Surrogate-model predictions

We ran estimated r²SCAN+rVV10 on a ruthenium (0001) coating on vanadium disilicide (0001) (remark: this method has passed no lab check, and failed one on pairs that react) and found that its ideal work of separation is 5.35 J/m2.
When the iridium (110)/Rb2P3 (001) interface is calculated with estimated r²SCAN+rVV10 (remark: this method failed a lab check: work of separation), the ideal work of separation is 0.78 J/m2.
We ran estimated r²SCAN+rVV10 on the bcc tungsten (110)/magnesium germanium arsenide (001) interface (remark: this method failed a lab check: work of separation) and found that its ideal work of separation is 2.91 J/m2.
When the SrPd2 (100)/Cu3Sn (001) interface is calculated with estimated r²SCAN+rVV10, the ideal work of separation is 2.21 J/m2.
When the tantalum nitride (10-11) (P-62m)/iron platinum (101) interface is calculated with estimated r²SCAN+rVV10, the ideal work of separation is 2.83 J/m2.
When the lithium hydroxide (001)/thorium oxysulfide (001) interface is calculated with estimated r²SCAN+rVV10, the ideal work of separation is 0.24 J/m2.
When the tantalum (111)/copper gallium diselenide (110) interface is calculated with estimated r²SCAN+rVV10 (remark: this method failed a lab check: work of separation), the ideal work of separation is 2.92 J/m2.
We ran estimated r²SCAN+rVV10 on a lead (111) coating on barium oxide (110) (remark: this method failed a lab check: a work of adhesion's change between two substrates) and found that its ideal work of separation is 0.84 J/m2.
We ran estimated r²SCAN+rVV10 on the molybdenum disilicide (001)/palladium sulfide (110) interface (remark: this method failed a lab check: work of separation) and found that its ideal work of separation is 1.84 J/m2.
We ran estimated r²SCAN+rVV10 on the dinickel germanide (100)/niobium ditelluride (10-1) interface and found that its ideal work of separation is 1.14 J/m2.
When the titanium (10-11)/lead selenide (100) interface is calculated with estimated r²SCAN+rVV10 (remark: this method failed a lab check: work of separation), the ideal work of separation is 2.72 J/m2.
We ran estimated r²SCAN+rVV10 on the VRh3 (100)/titanium (10-10) interface and found that its ideal work of separation is 5.38 J/m2.
We ran estimated r²SCAN+rVV10 on P63/mmc Ta2GaC(0001) on Fm-3m Li3Sb(111) (remark: this method failed a lab check: work of separation) and found that its ideal work of separation is 1.73 J/m2.
When the ThNi2 (0001)/rhodium (100) interface is calculated with estimated r²SCAN+rVV10, the ideal work of separation is 4.43 J/m2.
We ran estimated r²SCAN+rVV10 on the Nb2Se3 (10-1)/silver phosphate (110) interface (remark: this method failed a lab check: work of separation) and found that its ideal work of separation is 0.65 J/m2.
We ran estimated r²SCAN+rVV10 on the Hf3Te2 (001)/hafnium carbide (100) interface and found that its ideal work of separation is 0.57 J/m2.